Q: What does an ML model of the study of a defect (r2SCAN+rVV10, against HSE06's band edges) give for substitutional cobalt on the gallium site (CoGa) in AgGaTeS [Cc] (remark: further charges may be stable)?
A: The defect formation energy (DFE) with EF at the center of the band gap, under defect-favoring growth conditions is 0.54 eV.

Q: What does ML-r2SCAN+rVV10 with HSE06 band edges give for substitutional silicon on the selenium site (SiSe) in BaIn2Se4 [Fddd] (in the growth that favours it most) (remark: further charges may be stable)?
A: The E_form (EF at midgap) is 2.93 eV.

Task: estimate the ML model of the study of a defect (r2SCAN, against HSE06's band edges) result for interstitial copper (Cu_i) in AlGeO2(AsO4) [P1] (remark: further charges may be stable).
Answer: defect formation energy (DFE) with EF at the center of the band gap, under defect-favoring growth conditions 0.89 eV

Task: estimate the ML-r2SCAN with HSE06 band edges result for a missing hafnium atom (VHf) in HfPtSn [F-43m] (in the growth that favours it most) (remark: further charges may be stable).
Answer: E_form (EF at midgap) 2.36 eV

Task: estimate the ML-r2SCAN+rVV10 with HSE06 band edges result for substitutional lithium on the magnesium site (LiMg) in MgCdTe2 [Pmn21] (in the growth that favours it most) (remark: further charges may be stable).
Answer: E_form (EF at midgap) 0.11 eV

Q: What does ML-r2SCAN with HSE06 band edges give for a missing sodium atom (VNa) in K3Na3Li6As4 [Pm] (in the growth that favours it most) (remark: further charges may be stable)?
A: The E_form (EF at midgap) is 0.19 eV.

Q: What does ML-r2SCAN+rVV10 with HSE06 band edges give for substitutional copper on the zinc site (CuZn) in MgHg2ZnSe4 [Cmc21] (in the growth that favours it most) (remark: further charges may be stable)?
A: The E_form (EF at midgap) is 0.38 eV.

Task: estimate the ML-r2SCAN with HSE06 band edges result for substitutional boron on the silicon site (BSi) in CaMgSi [Pnma] (in the growth that favours it most) (remark: further charges may be stable).
Answer: E_form (EF at midgap) 1.66 eV

Q: What does ML-r2SCAN with HSE06 band edges give for substitutional arsenic on the tellurium site (AsTe) in LaAuTe2 [Pbcm] (in the growth that favours it most) (remark: further charges may be stable)?
A: The E_form (EF at midgap) is 0.63 eV.

Q: What does ML-r2SCAN with HSE06 band edges give for the nitrogen self-interstitial (N_i) in zinc blende AlN (in the growth that favours it most) (remark: further charges may be stable)?
A: The E_form (EF at midgap) is 5.90 eV.

Q: What does ML-r2SCAN+rVV10 with HSE06 band edges give for Sm on Ge's site in Ge2TeSe [R3m] (in the growth that favours it most) (remark: further charges may be stable)?
A: The E_form (EF at midgap) is 1.42 eV.

Task: estimate the ML-r2SCAN+rVV10 with HSE06 band edges result for In on Cd's site in RbCdCl3 [Pnma] (in the growth that favours it most) (remark: further charges may be stable).
Answer: E_form (EF at midgap) -0.33 eV

Task: estimate the ML-r2SCAN with HSE06 band edges result for substitutional aluminum on the silicon site (AlSi) in cuspidine (Ca4Si2O7F2) (in the growth that favours it most) (remark: further charges may be stable).
Answer: E_form (EF at midgap) 0.19 eV

Q: What does ML-r2SCAN with HSE06 band edges give for I on F's site in RbMgF3 [P63/mmc] (in the growth that favours it most) (remark: further charges may be stable)?
A: The E_form (EF at midgap) is 2.84 eV.

Q: What does ML-r2SCAN with HSE06 band edges give for interstitial S in CdMgS2 [Pmn21] (in the growth that favours it most) (remark: further charges may be stable)?
A: The E_form (EF at midgap) is 1.33 eV.

Q: What does an ML model of the study of a defect (r2SCAN, against HSE06's band edges, with one trapped carrier's self-interaction removed) give for interstitial hydrogen (H_i) in KMg2BiTe [Pnma] (remark: further charges may be stable)?
A: The defect formation energy (DFE) with EF at the center of the band gap, under defect-favoring growth conditions is 1.30 eV.

Task: estimate the ML model of the study of a defect (r2SCAN, against HSE06's band edges) result for interstitial H in GeSnO4 [Cmmm] (remark: further charges may be stable).
Answer: defect formation energy (DFE) with EF at the center of the band gap, under defect-favoring growth conditions -0.34 eV

Q: What does ML-r2SCAN+rVV10 with HSE06 band edges give for As vacancy in CsNaCa4SiAs2 [P2/m] (in the growth that favours it most) (remark: further charges may be stable)?
A: The E_form (EF at midgap) is 0.97 eV.

Task: estimate the ML-r2SCAN with HSE06 band edges result for interstitial boron (B_i) in Ag2ZnGeS4 [Pc] (in the growth that favours it most) (remark: further charges may be stable).
Answer: E_form (EF at midgap) 2.59 eV

Task: estimate the ML model of the study of a defect (r2SCAN, against HSE06's band edges, with one trapped carrier's self-interaction removed) result for substitutional cobalt on the tin site (CoSn) in Lu6Be2Sn6O23 [Fd-3m] (remark: further charges may be stable).
Answer: defect formation energy (DFE) with EF at the center of the band gap, under defect-favoring growth conditions 0.80 eV

Task: estimate the ML-r2SCAN with HSE06 band edges result for substitutional potassium on the radium site (KRa) in RaSr2Si3O9 [P-1] (in the growth that favours it most) (remark: further charges may be stable).
Answer: E_form (EF at midgap) -0.50 eV

Q: What does ML-r2SCAN with HSE06 band edges give for a missing scandium atom (VSc) in SrSc6O4(TaO4)4 [P-1] (in the growth that favours it most) (remark: further charges may be stable)?
A: The E_form (EF at midgap) is 1.64 eV.

Task: estimate the ML-r2SCAN with HSE06 band edges result for the tellurium self-interstitial (Te_i) in Cd3ZnTe4 [P-43m] (in the growth that favours it most) (remark: further charges may be stable).
Answer: E_form (EF at midgap) 1.73 eV

Q: What does an ML model of the study of a defect (r2SCAN, against HSE06's band edges) give for interstitial hydrogen (H_i) in GeSi7 [P-43m] (remark: further charges may be stable)?
A: The defect formation energy (DFE) with EF at the center of the band gap, under defect-favoring growth conditions is 2.05 eV.